Estimates from a network trained on simulations for real and hypothetical materials:

orthorhombic AlMnYO5 (Pbam) by ML-HSE -> optical dielectric constant 4.5
tetragonal Au2RaS2 (I4_1/amd) by ML-DD-r²SCANH with spin-orbit coupling -> predicted E_gap 2.9 eV
hexagonal W8Mo4La12O33 (P6_3) by ML-r²SCAN+U -> hole eff. mass 6 m_0
Hf2Si/AlGaN2 (0001) by ML-r²SCAN with HSE06 band edges (remark: this method failed a lab check) -> Schottky barrier Φn 0.8 eV
glassy Al0.54Si0.42Ta0.04O0.88N0.58 by an ML model of a learned potential -> density 3.2 g/cm3
hexagonal MgHfY (P-62m) by ML-r²SCAN -> shear elastic modulus 31 GPa
GaAs0.25Sb0.75/GaSb on InAs(110) by ML-HSE06 + SOC (remark: this method failed a lab check) -> conduction band offset of the second layer with respect to the first layer 0.4 eV
Mg3In9Mo4 (R3m), (01-15) surface by ML-r²SCAN -> work function φ 4.1 eV
(116)-oriented tetragonal AlInS2 surface (I-4m2), from the bulk band edges by ML-HSE -> ionisation energy 5.4 eV
UWC2 (Pnma) by ML-GGA-PBEsol -> shear elastic modulus 160 GPa
Li2MgAlCrS5 (P21) by ML-HSE -> optical dielectric constant 4.6
L12 HfIr3 (100) on top of orthorhombic InPO4 (011) by ML-r²SCAN+rVV10 (remark: this method failed a lab check) -> interface separation energy 2.1 J m⁻²
hexagonal Ga6AgGe (P-6m2) by ML-r²SCAN -> compression modulus 65 GPa
monoclinic La2Si2As2P3Au (P2_1) by ML-r²SCAN -> isotopically pure average lattice thermal conductivity at room temperature (r2SCAN, BTE) 1.9 W m⁻¹ K⁻¹
(10-14)-oriented hexagonal HfGeC6 surface (P6_3mc) by ML-r²SCAN -> E_ads(H) from r2SCAN -0.3 eV
monoclinic InIr2La8 (C2/m) by ML-r²SCAN -> plasma energy ħω_p 2.2 eV